# Values estimated by a neural network for known or invented materials (not calculations)

compound  functional  remark  conduction band discontinuity ΔE_c (positive if higher in the second layer) [eV]
interface of gallium phosphide with In0.0625Al0.9375P, strained to GaAs (001)  ML-HSE06 + SOC  this method failed a lab check  -0.28
interface of Si0.75Ge0.125Sn0.125 with Si0.84375Ge0.15625, strained to Ge (001)  ML-HSE06 + SOC  this method failed a lab check  -0.26
interface of In0.5625Ga0.4375As0.3125Sb0.6875 with In0.1875Al0.8125As0.6875Sb0.3125, strained to InAs (001)  ML-HSE06 + SOC  this method failed a lab check  0.60
interface of In0.3125Al0.6875As0.6875Sb0.3125 with In0.125Al0.375Ga0.5Sb, strained to InP (001)  ML-HSE06 + SOC  this method failed a lab check  0.05
interface of Al0.0625Ga0.9375As0.0625Sb0.9375 with Al0.875Ga0.125As0.125Sb0.875, strained to InAs0.9375Sb0.0625 (110)  ML-HSE06 + SOC  this method failed a lab check  0.52
In0.5625Al0.4375As0.0625P0.9375/Cd0.875Mg0.125S on GaAs(001)  ML-HSE06 + SOC  this method failed a lab check  -0.78
interface of In0.625Al0.375As with In0.8125Ga0.1875As0.3125P0.6875, strained to GaSb (001)  ML-HSE06 + SOC  this method failed a lab check  -0.14
In0.25Ga0.75As0.3125Sb0.6875/Al0.6875Ga0.3125Sb on In0.3125Ga0.6875Sb(001)  ML-HSE06 + SOC  this method failed a lab check  0.93
Al0.25Ga0.75Sb/Zn0.5625Mg0.4375Se on InAs(001)  ML-HSE06 + SOC  this method failed a lab check  -0.29
interface of Si0.71875Ge0.28125 with Si0.75Ge0.25, strained to Ge (001)  ML-HSE06 + SOC  this method failed a lab check  -0.03
interface of In0.375Al0.625P with GaAs0.6875P0.3125, strained to GaAs (001)  ML-HSE06 + SOC  this method failed a lab check  0.12
interface of In0.125Al0.875P with Al0.5Ga0.5As0.6875Sb0.3125, strained to GaAs (110)  ML-HSE06 + SOC  this method failed a lab check  0.27
interface of In0.75Ga0.25As0.8125Sb0.1875 with In0.6875Ga0.3125As, strained to InAs (001)  ML-HSE06 + SOC  this method failed a lab check  -0.04
interface of In0.625Al0.375As with In0.5625Ga0.4375As0.75Sb0.25, strained to GaSb (001)  ML-HSE06 + SOC  this method failed a lab check  -0.31
interface of Si0.09375Ge0.90625 with Si0.21875Ge0.78125, strained to Si (110)  ML-HSE06 + SOC  this method failed a lab check  -0.02
interface of Si0.5625Ge0.4375 with Si0.28125Ge0.59375Sn0.125, strained to Si0.75Ge0.25 (110)  ML-HSE06 + SOC  this method failed a lab check  -0.19